Estimated by a model fitted to DFT

Calculations on an O substitutional neighboring interstitial F (O_Ge–Fᵢ) in Ge-I with surrogate DFT-HSE06 (remark: shallow levels aren't counted) yield a transition level below conduction band (+1/-1) of 0.12 eV.

Calculations on C-site F neighboring interstitial Fe (F_C–Feᵢ) in 4H-SiC (P6₃mc, No. 186) with ML-estimated DFT-HSE06 (remark: shallow levels aren't counted) yield a transition level below conduction band (+1/0) of 0.84 eV.

With surrogate DFT-HSE06, we obtain for Ge-site Lu neighboring Ge-site P (Lu_Ge–P_Ge) in hexagonal GeO₂ (remark: shallow levels aren't counted) a transition level below conduction band (+1/0) of 4.24 eV.

Calculations on W on Y's site next to interstitial Na in cubic Y2O3 (Ia-3) with ML-estimated DFT-HSE06 (remark: shallow levels aren't counted) yield a transition level below conduction band (0/-1) of 0.74 eV.

With ML-DFT-HSE06, we obtain for O-site Se neighboring Hf-site W (Se_O–W_Hf) in monoclinic HfO₂ (P2₁/c, No. 14) (remark: shallow levels aren't counted) a transition level below conduction band (+4/+2) of 4.45 eV.

With ML-estimated DFT-HSE06, we obtain for O-site N neighboring In-site Nb (N_O–Nb_In) in InGaZnO₄ (P2/m, No. 10) (alloy with ordered site occupancy) (remark: shallow levels aren't counted) a transition level below conduction band (+6/+2) of 2.38 eV.

With estimated DFT-HSE06, we obtain for La-site Ti neighboring interstitial Co (Ti_La–Coᵢ) in hexagonal La₂O₃ (remark: shallow levels aren't counted) a transition level below conduction band (0/-1) of 0.83 eV.

With estimated DFT-HSE06, we obtain for As on N's site next to Re on Si's site in β-Si3N4 (P63/m) (remark: shallow levels aren't counted) a transition level below conduction band (+3/+2) of 5.67 eV.

With estimated DFT-HSE06, we obtain for O-site N neighboring Hf-site Nb (N_O–Nb_Hf) in zircon-type HfSiO₄ (remark: shallow levels aren't counted) a transition level below conduction band (+2/+1) of 6.2 eV.

Calculations on antisite As on the Ga sublattice neighboring Ga-site Li (As_Ga–Li_Ga) in zinc-blende GaAs (F-43m, No. 216) with ML-predicted DFT-HSE06 (remark: shallow levels aren't counted) yield a transition level below conduction band (0/-1) of 0.29 eV.

With ML-estimated DFT-HSE06, we obtain for Al-site Be neighboring Al-site Sn (Be_Al–Sn_Al) in wurtzite AlN (P6₃mc, No. 186) (remark: shallow levels aren't counted) a transition level below conduction band (0/-2) of 0.64 eV.

Calculations on Al-site Sb neighboring interstitial N (Sb_Al–Nᵢ) in α-Al₂O₃ with surrogate DFT-HSE06 (remark: shallow levels aren't counted) yield a transition level below conduction band (+3/+2) of 6.33 eV.